ML estimates for known or invented materials (not simulated directly):

orthorhombic LiVGe2O6 in Cccm | ML-r²SCAN+U | formation energy from the elements -2.17 eV atom⁻¹
tetragonal KLiBr2 in P4/mmm | ML-r²SCAN+rVV10 | formation energy from the elements -1.82 eV atom⁻¹
trigonal Ba3C12S2 in P-3m1 | ML-r2SCAN | formation energy from the elements -0.53 eV atom⁻¹
monoclinic Ca8Hf4Ag9Pd6 in Pc | ML-r²SCAN+rVV10 | formation energy from the elements -0.41 eV atom⁻¹